# Predictions of a model fitted to DFT for materials that may not exist (not first-principles results)

ML-r2SCAN+rVV10 with HSE06 band edges gives monoclinic Ba3P14 (010) grown on chalcopyrite silver aluminum telluride (110) a valence band step from AgAlTe2 to Ba3P14 of -0.8 eV.

ML-r2SCAN+rVV10 with HSE06 band edges gives tetragonal praseodymium oxyiodide (001) grown on cubic germanium (111) (remark: 4f levels left out) a valence band step from Ge to PrOI of -2.3 eV.

ML-r2SCAN+rVV10 with HSE06 band edges gives B1 magnesium oxide (100) grown on C54 RuAl2 (111) a valence band step from RuAl2 to MgO of -4.5 eV.

ML-r2SCAN+rVV10 with HSE06 band edges predicts that orthorhombic potassium aurate (001) grown on tetragonal zinc diphosphide (001) has a valence band step from ZnP2 to KAuO2 of 0.5 eV.

ML-r2SCAN+rVV10 with HSE06 band edges predicts that trigonal samarium oxysulfide (01-11) grown on hexagonal molybdenum disulfide (0001) (remark: 4f levels left out) has a valence band step from MoS2 to Sm2O2S of -0.3 eV.

ML-r2SCAN+rVV10 with HSE06 band edges gives orthorhombic zinc silicon nitride (100) grown on t-HfO2 (101) a valence band step from HfO2 to ZnSiN2 of 1.6 eV.

ML-r2SCAN+rVV10 with HSE06 band edges gives cubic lithium chloride (100) grown on cubic thallium bromide (110) a valence band step from TlBr to LiCl of -1.9 eV.

ML-r2SCAN+rVV10 with HSE06 band edges predicts that Pnma CuSbS2(001) on Pa-3 RuS2(100) has a valence band step from RuS2 to CuSbS2 of 0.4 eV.

ML-r2SCAN+rVV10 with HSE06 band edges predicts that P4/nmm Bi2OS2(001) on F-43m ZnSe(100) has a valence band step from ZnSe to Bi2OS2 of -0.6 eV.

ML-r2SCAN+rVV10 with HSE06 band edges gives P21/m TiS3(001) on I4/mmm Sr4P2O(001) a valence band step from Sr4P2O to TiS3 of -0.4 eV.

ML-r2SCAN+rVV10 with HSE06 band edges predicts that cubic argon (110) grown on cubic MgSe2 (110), fit 4 has a valence band step from MgSe2 to Ar of -5.5 eV.

ML-r2SCAN+rVV10 with HSE06 band edges predicts that tetragonal silver aluminum sulfide (103) grown on cubic indium phosphide (110) has a valence band step from InP to AgAlS2 of -0.8 eV.

ML-r2SCAN+rVV10 with HSE06 band edges gives tetragonal PZT 50/50 (110) [perovskite (100)] grown on trigonal silica (10-10) a valence band step from SiO2 to Pb2ZrTiO6 of 1.8 eV.

ML-r2SCAN+rVV10 with HSE06 band edges predicts that palmierite-type Ba3P2O8 (0001) grown on tetragonal Cu2CdSiTe4 (001) has a valence band step from Cu2CdSiTe4 to Ba3P2O8 of -2.2 eV.

ML-r2SCAN+rVV10 with HSE06 band edges predicts that cubic sodium bromide (110) grown on monoclinic lanthanum oxyorthosilicate (10-1) has a valence band step from La2SiO5 to NaBr of 0.2 eV.

ML-r2SCAN+rVV10 with HSE06 band edges gives rhombohedral magnesium titanate (01-12) grown on trigonal CaZn2P2 (10-11) a valence band step from CaZn2P2 to MgTiO3 of -3.8 eV.

ML-r2SCAN+rVV10 with HSE06 band edges gives B1 lithium fluoride (100) grown on hexagonal copper scandium oxide (11-20) a valence band step from CuScO2 to LiF of -5.1 eV.

ML-r2SCAN+rVV10 with HSE06 band edges gives trigonal lithium hexafluorozirconate (10-10) grown on cubic hafnium oxide (111) a valence band step from HfO2 to Li2ZrF6 of -3.3 eV.

ML-r2SCAN+rVV10 with HSE06 band edges gives P21/c La2Si2O7(011) on Pnma Bi2S3(100) a valence band step from Bi2S3 to La2Si2O7 of -0.9 eV.

ML-r2SCAN+rVV10 with HSE06 band edges predicts that orthorhombic perovskite potassium niobate (010) grown on cubic indium arsenide (110) has a valence band step from InAs to KNbO3 of -3.2 eV.

ML-r2SCAN+rVV10 with HSE06 band edges gives tetragonal calcium peroxide (001) grown on rhombohedral Ba2NF (10-14) a valence band step from Ba2NF to CaO2 of -2.5 eV.

ML-r2SCAN+rVV10 with HSE06 band edges gives monoclinic lanthanum tantalate (100) grown on tetragonal silver indium sulfide (110) a valence band step from AgInS2 to LaTaO4 of -2.3 eV.

ML-r2SCAN+rVV10 with HSE06 band edges gives P63mc CdS(10-10) on Pa-3 RuTe2(100) a valence band step from RuTe2 to CdS of -0.7 eV.

ML-r2SCAN+rVV10 with HSE06 band edges predicts that tetragonal Ba2ZrO4 (001) grown on tetragonal Rb2HgO2 (001) has a valence band step from Rb2HgO2 to Ba2ZrO4 of 0.6 eV.

ML-r2SCAN+rVV10 with HSE06 band edges gives monoclinic hexaindium heptasulfide (001) grown on hexagonal zinc oxide (10-10) a valence band step from ZnO to In6S7 of 1.9 eV.

ML-r2SCAN+rVV10 with HSE06 band edges gives tetragonal AlInAs2 (001) [zincblende (100)] grown on rhombohedral MgPdF6 (0001) a valence band step from MgPdF6 to AlInAs2 of 3.3 eV.

ML-r2SCAN+rVV10 with HSE06 band edges gives hexagonal magnesium telluride (10-10) grown on monoclinic tantalum pentoxide (110), fit 2 a valence band step from Ta2O5 to MgTe of 2.8 eV.

ML-r2SCAN+rVV10 with HSE06 band edges gives pyrochlore gadolinium stannate (110) grown on rhombohedral GST124 (0001) (remark: 4f levels left out) a valence band step from GeSb2Te4 to Gd2Sn2O7 of -2.3 eV.

ML-r2SCAN+rVV10 with HSE06 band edges gives I4/mmm Ba4Sb2O(001) on I4/mmm Ca4P2O(001) a valence band step from Ca4P2O to Ba4Sb2O of 0.7 eV.

ML-r2SCAN+rVV10 with HSE06 band edges predicts that Fm-3m KCl(100) on P42/mnm SnO2(101) has a valence band step from SnO2 to KCl of -0.4 eV.

ML-r2SCAN+rVV10 with HSE06 band edges predicts that monoclinic lithium orthotantalate (010) grown on trigonal CuScS2 (11-20) has a valence band step from CuScS2 to Li3TaO4 of -3.3 eV.

ML-r2SCAN+rVV10 with HSE06 band edges predicts that palmierite-type barium orthovanadate (01-12) grown on orthorhombic strontium hafnate (001) has a valence band step from SrHfO3 to Ba3V2O8 of -0.5 eV.